Zr7Mg2 in P-31m by ML-r²SCAN -> shear modulus μ 33.6 GPa
rhombohedral MnP2S6 in R3, rhombohedral by ML-r²SCAN+rVV10 -> shear modulus μ 18.3 GPa